Neural-network predictions for possibly hypothetical materials (not simulated directly):

Compound	Space group	Case	Theory	Result
Bi2Al9SrSb7Te	R3m	-	ML-r²SCAN	isotopically pure average lattice thermal conductivity at 300 K (r2SCAN, BTE) 12 W m-1 K-1
AgMn2LiAs2	Cc	-	ML-r²SCAN	isotopically pure average lattice thermal conductivity at 300 K (r2SCAN, BTE) 1.5 W m-1 K-1
GeO7Br2	Cmc21	at 300 K	ML-r²SCAN+rVV10	lattice thermal conductivity κ_pure of isotopically pure material 2.2 W m-1 K-1
VTlPS5	C2/m	at 300 K	ML-r²SCAN+rVV10	lattice thermal conductivity κ_pure of isotopically pure material 0.8 W m-1 K-1
RbSb3O8	P21/m	-	ML-r²SCAN	isotopically pure average lattice thermal conductivity at 300 K (r2SCAN, BTE) 2.6 W m-1 K-1
Sr7PtB6O18	P1	at 300 K	ML-r²SCAN	lattice thermal conductivity κ_pure of isotopically pure material 1.2 W m-1 K-1
Al12ZnO19	P63mc	at 300 K	ML-r²SCAN	lattice thermal conductivity κ_pure of isotopically pure material 17 W m-1 K-1
Sr24Bi12Sb3P	Cc	temperature: 300	ML-r²SCAN+rVV10	isotopically pure average lattice thermal conductivity at 300 K (r2SCAN, BTE) 0.6 W m-1 K-1
YCu3Se3	P-31m	at 300 K	ML-r²SCAN	lattice thermal conductivity κ_pure of isotopically pure material 1.1 W m-1 K-1
SnBa2Te3	P-3m1	at 300 K	ML-r²SCAN	lattice thermal conductivity κ_pure of isotopically pure material 0.9 W m-1 K-1
Sc2ErRa2Ba2BrO11	P-1	at 300 K	ML-r²SCAN	lattice thermal conductivity κ_pure of isotopically pure material 1.8 W m-1 K-1
potassium tetrathioarsenate	Pnma	at 300 K	ML-r²SCAN+rVV10	lattice thermal conductivity κ_pure of isotopically pure material 0.5 W m-1 K-1
BiTeF	P4/nmm	at 300 K	ML-r²SCAN	lattice thermal conductivity κ_pure of isotopically pure material 1.6 W m-1 K-1
UCu2Tl2S4	C2/m	at 300 K	ML-r²SCAN	lattice thermal conductivity κ_pure of isotopically pure material 0.7 W m-1 K-1
BeB2GeN4	I-42m	-	ML-r²SCAN+rVV10	isotopically pure average lattice thermal conductivity at 300 K (r2SCAN, BTE) 127 W m-1 K-1
Cr4OF11	P2	at 300 K	ML-r²SCAN+U	lattice thermal conductivity κ_pure of isotopically pure material 12 W m-1 K-1
copper(II) metasilicate	Pbam	at 300 K	ML-r²SCAN+U	lattice thermal conductivity κ_pure of isotopically pure material 10 W m-1 K-1
Sb9H12C9Cl4	P21/c	at 300 K	ML-r²SCAN+rVV10	lattice thermal conductivity κ_pure of isotopically pure material 1.6 W m-1 K-1
Cu2Zn3S4	C2	at 300 K	ML-r²SCAN+rVV10	lattice thermal conductivity κ_pure of isotopically pure material 6 W m-1 K-1
Rb2Se3	Cmc21	temperature: 300	ML-r²SCAN+rVV10	isotopically pure average lattice thermal conductivity at 300 K (r2SCAN, BTE) 0.7 W m-1 K-1
K2Li2HfSe4	C2/m	at 300 K	ML-r²SCAN	lattice thermal conductivity κ_pure of isotopically pure material 1.5 W m-1 K-1
Ca4P4Se3S9	Pm	at 300 K	ML-r²SCAN+rVV10	lattice thermal conductivity κ_pure of isotopically pure material 0.9 W m-1 K-1
CuZnTiO4	I-42d	temperature: 300	ML-r²SCAN	isotopically pure average lattice thermal conductivity at 300 K (r2SCAN, BTE) 8 W m-1 K-1
NbMnIn2O6	P1	at 300 K	ML-r²SCAN+U	lattice thermal conductivity κ_pure of isotopically pure material 5 W m-1 K-1
CsY2CuS4	Cmcm	at 300 K	ML-r²SCAN	lattice thermal conductivity κ_pure of isotopically pure material 3.1 W m-1 K-1
Lu2CaSrO5	Cmc21	temperature: 300	ML-r²SCAN	isotopically pure average lattice thermal conductivity at 300 K (r2SCAN, BTE) 4 W m-1 K-1
PdMgF4	P21/c	at 300 K	ML-r²SCAN+rVV10	lattice thermal conductivity κ_pure of isotopically pure material 9 W m-1 K-1
Ba2OsO6H	Cm	at 300 K	ML-r²SCAN	lattice thermal conductivity κ_pure of isotopically pure material 1.8 W m-1 K-1
In2SiO3	C2/m	temperature: 300	ML-r²SCAN	isotopically pure average lattice thermal conductivity at 300 K (r2SCAN, BTE) 1.9 W m-1 K-1
CsLiAg2Se4O16	P-1	at 300 K	ML-r²SCAN	lattice thermal conductivity κ_pure of isotopically pure material 1.0 W m-1 K-1
Sr3AsP	Pnma	temperature: 300	ML-r²SCAN	isotopically pure average lattice thermal conductivity at 300 K (r2SCAN, BTE) 1.3 W m-1 K-1
GdY15O24	C2	at 300 K	ML-r²SCAN	lattice thermal conductivity κ_pure of isotopically pure material 11 W m-1 K-1